Estimated by a model fitted to DFT

- wurtzite GaN, Mn on the Ga site next to Ga on the N site (Mn(Ga)–Ga(N)): surrogate DFT-HSE06 pairing energy (Ga(N)^•• + Mn(Ga)^× ⇌ (Ga(N)–Mn(Ga))^••, isolated defects minus complex) 2.4 eV
- alpha-quartz SiO2, Zn on the Si site next to Cu on the Si site (Zn(Si)–Cu(Si)): ML-DFT-HSE06 pairing energy (Fermi level at the conduction band minimum, isolated defects minus complex) -2.79 eV
- sapphire (Al2O3), P on the O site next to N on the O site (P(O)–N(O)): surrogate DFT-HSE06 pairing energy (N(O)^× + P(O)^• ⇌ (N(O)–P(O))^•, isolated defects minus complex) 2.09 eV
- diamond cubic Si (Fd-3m), Te on Si's site next to interstitial Be: surrogate DFT-HSE06 pairing energy (Te(Si)^•• + Be(i)^× ⇌ (Te(Si)–Be(i))^••, isolated defects minus complex) 0.81 eV
- m-ZrO2, B on the Zr site next to Ag on the Zr site (B(Zr)–Ag(Zr)): surrogate DFT-HSE06 pairing energy (Fermi level at the conduction band minimum, isolated defects minus complex) 0.04 eV
- zinc-blende AlAs (F-43m), interstitial N atom next to Zr on the Al site (N(i)–Zr(Al)): estimated DFT-HSE06 pairing energy (Zr(Al)^• + N(i)′ ⇌ (Zr(Al)–N(i))^×, isolated defects minus complex) 1.07 eV
- polar orthorhombic HfO2 (Pca2_1), Fe(i) diffusion, +3 charge state: ML-DFT-HSE06 migration barrier 3.12 eV
- cuprite (Cu2O), Si on the Cu site next to C on the Cu site (Si(Cu)–C(Cu)): surrogate DFT-HSE06 pairing energy (C(Cu)^× + Si(Cu)^× ⇌ (C(Cu)–Si(Cu))^×, isolated defects minus complex) 1.2 eV
- BN (F-43m), Au migration by the interstitial mechanism, zinc-blende, charge -1: surrogate DFT-r2SCAN migration barrier 1.43 eV
- In2O3 (Ia-3), Ga migration by the vacancy mechanism, bixbyite, on In's site, paired with a vacancy of In, charge -3: ML-DFT-HSE06 migration barrier 2.09 eV
- rutile SnO2 (P4_2/mnm), vacant Sn site next to Ti on the Sn site (Va(Sn)–Ti(Sn)): ML-predicted DFT-HSE06 pairing energy (Ti(Sn)^• + Va(Sn)^× ⇌ (Ti(Sn)–Va(Sn))^•, isolated defects minus complex) 1.62 eV
- cubic diamond (C), interstitial O atom next to substitutional Ga (O(i)–Ga(C)): ML-predicted DFT-HSE06 pairing energy (neutral defects, isolated defects minus complex) 1.65 eV
- rutile GeO2 (P42/mnm), Ti on Ge's site next to interstitial Li: estimated DFT-HSE06 pairing energy (neutral defects, isolated defects minus complex) 0.07 eV
- zinc-blende GaAs (F-43m), Fe on Ga's site next to Se on As's site: estimated DFT-HSE06 (remark: shallow levels aren't counted) transition level ε(+1/0) measured from the VBM 0.06 eV
- 2H-MoS2 (P6_3/mmc), Ni on the Mo site next to C on the S site (Ni(Mo)–C(S)): ML-predicted DFT-HSE06 pairing energy (Fermi level at the conduction band minimum, isolated defects minus complex) -0.27 eV
- monoclinic Hf1 O4 Zr1 (Pc), native O interstitial next to Y on the Hf site (O(i)–Y(Hf)), atomically ordered alloy: ML-estimated DFT-HSE06 (remark: shallow levels aren't counted) transition level ε(+2/+1) measured from the VBM 0.57 eV
- C54 TiSi2 (Fddd), migration of the Lu(Ti)–Va(Ti) pair: ML-DFT-r2SCAN migration barrier 4.76 eV
- zinc-blende ZnSe (F-43m), Ca on Zn's site next to Y on Zn's site: surrogate DFT-HSE06 pairing energy (Ca(Zn)^× + Y(Zn)^• ⇌ (Ca(Zn)–Y(Zn))^•, isolated defects minus complex) 0.01 eV
- 2H-WSe2, Re on the W site next to Al on the W site (Re(W)–Al(W)): ML-estimated DFT-HSE06 pairing energy (neutral defects, isolated defects minus complex) 1.37 eV
- wurtzite AlN, Li on the Al site next to As on the Al site (Li(Al)–As(Al)): estimated DFT-HSE06 pairing energy (Fermi level in the middle of the gap, isolated defects minus complex) 2.36 eV
- wurtzite BeO (P6_3mc), Lu on the Be site next to I on the O site (Lu(Be)–I(O)): estimated DFT-HSE06 pairing energy (I(O)^••• + Lu(Be)^• ⇌ (I(O)–Lu(Be))^••••, isolated defects minus complex) -0.78 eV
- beta-Si3N4, interstitial Be atom next to Al on the Si site (Be(i)–Al(Si)): estimated DFT-HSE06 pairing energy (neutral defects, isolated defects minus complex) 3.23 eV
- 4H-SiC, native C interstitial next to Sn on the C site (C(i)–Sn(C)): ML-DFT-HSE06 pairing energy (Sn(C)^× + C(i)^• ⇌ (Sn(C)–C(i))^•, isolated defects minus complex) 1.04 eV
- rhombohedral YOF (R-3m), migration of the Ta(Y)–Va(Y) pair, -1 charge state: ML-DFT-r2SCAN migration barrier 3.45 eV
- cubic Sc2O3 (Ia-3), P on O's site next to a vacancy of Sc: ML-estimated DFT-HSE06 (remark: shallow levels aren't counted) transition level ε(-2/-4) measured from the VBM 3.96 eV
- InGaAs2 (P-4m2), Pt migration by the interstitial mechanism, ordered zinc-blende, charge 0: ML-DFT-r2SCAN migration barrier 0.53 eV
- hexagonal La2O3 (P-3m1), C on the O site next to B on the La site (C(O)–B(La)): ML-DFT-HSE06 pairing energy (B(La)^× + C(O)′′ ⇌ (B(La)–C(O))′′, isolated defects minus complex) 1.46 eV
- anatase (TiO2), B on the Ti site next to Al on the Ti site (B(Ti)–Al(Ti)): ML-estimated DFT-HSE06 pairing energy (neutral defects, isolated defects minus complex) 0.93 eV
- tetragonal SnO, P on the O site next to Fe on the Sn site (P(O)–Fe(Sn)): surrogate DFT-HSE06 pairing energy (Fermi level at the valence band maximum, isolated defects minus complex) 0.75 eV
- zinc-blende CdTe (F-43m), Nb(i) diffusion, +1 charge state: ML-estimated DFT-HSE06 migration barrier 0.96 eV
- rhombohedral LaAlO3 (R-3c), B on Al's site next to B on La's site: surrogate DFT-HSE06 pairing energy (B(Al)^• + B(La)^•• ⇌ (B(Al)–B(La))^•••, isolated defects minus complex) 0.79 eV
- cubic Te1 Zn1 (F-43m), interstitial Cu atom next to Mo on the Zn site (Cu(i)–Mo(Zn)): ML-DFT-HSE06 (remark: shallow levels aren't counted) transition level ε(+1/0) measured from the VBM 1.55 eV